According to ML-HSE06+SOC, the interface of In0.8125Al0.1875P0.4375Sb0.5625 with In0.4375Al0.5625As0.75Sb0.25 (substrate: GaSb(110)) (remark: this method failed a lab check) has a CBO (In0.4375Al0.5625As0.75Sb0.25 relative to In0.8125Al0.1875P0.4375Sb0.5625) of -0.1 eV. At the ML-HSE06+SOC level, the interface of Ga0.625Al0.375P with Ge0.71875Si0.28125 (substrate: GaAs(001)) (remark: this method failed a lab check) shows a CBO (Si0.28125Ge0.71875 relative to Al0.375Ga0.625P) of 0.1 eV. According to ML-HSE06+SOC, the interface of Ga0.125In0.875As with Al0.5625Ga0.4375As0.5Sb0.5 (substrate: InP(001)) (remark: this method failed a lab check) has a CBO (Al0.5625Ga0.4375As0.5Sb0.5 relative to In0.875Ga0.125As) of 1.2 eV. At the ML-HSE06+SOC level, MgS0.1875Te0.8125/Hg0.5Mg0.5S0.25Te0.75 on CdTe(001) (remark: this method failed a lab check) shows a CBO (Hg0.5Mg0.5S0.25Te0.75 relative to MgS0.1875Te0.8125) of -1.2 eV. At the ML-HSE06+SOC level, In0.625Ga0.375Sb/In0.6875Ga0.3125As0.6875P0.3125 on InAs(001) (remark: this method failed a lab check) shows a CBO (In0.6875Ga0.3125As0.6875P0.3125 relative to In0.625Ga0.375Sb) of -0.6 eV. According to ML-HSE06+SOC, AlAs0.75P0.25/GaAs0.0625P0.4375Sb0.5 on Si0.21875Ge0.78125(001) (remark: this method failed a lab check) has a CBO (GaAs0.0625P0.4375Sb0.5 relative to AlAs0.75P0.25) of 0.4 eV. At the ML-HSE06+SOC level, Hg0.5Mg0.5Se0.75Te0.25/In0.1875Al0.8125As0.5Sb0.5 on In0.75Al0.25As(001) (remark: this method failed a lab check) shows a CBO (In0.1875Al0.8125As0.5Sb0.5 relative to Hg0.5Mg0.5Se0.75Te0.25) of 1.1 eV. At the ML-HSE06+SOC level, the interface of Cd0.6875Zn0.3125Se with Al0.875In0.125As (substrate: InP(110)) (remark: this method failed a lab check) shows a CBO (In0.125Al0.875As relative to Zn0.3125Cd0.6875Se) of 0.8 eV. According to ML-HSE06+SOC, the interface of In0.3125Ga0.6875As0.1875Sb0.8125 with InSb0.0625As0.9375 (substrate: AlAs0.375P0.625(001)) (remark: this method failed a lab check) has a CBO (InAs0.9375Sb0.0625 relative to In0.3125Ga0.6875As0.1875Sb0.8125) of -0.5 eV. At the ML-HSE06+SOC level, the interface of In0.125Al0.6875Ga0.1875P with Ga0.1875Al0.8125As (substrate: GaAs(110)) (remark: this method failed a lab check) shows a CBO (Al0.8125Ga0.1875As relative to In0.125Al0.6875Ga0.1875P) of 0.2 eV. According to ML-HSE06+SOC, the interface of Al0.125In0.875As with In0.4375Al0.5625As0.5Sb0.5 (substrate: AlP(001)) (remark: this method failed a lab check) has a CBO (In0.4375Al0.5625As0.5Sb0.5 relative to In0.875Al0.125As) of 0.3 eV. At the ML-HSE06+SOC level, Al0.125Ga0.875As0.75Sb0.25/AlAs0.5Sb0.5 on GaAs(110) (remark: this method failed a lab check) shows a CBO (AlAs0.5Sb0.5 relative to Al0.125Ga0.875As0.75Sb0.25) of -0.3 eV.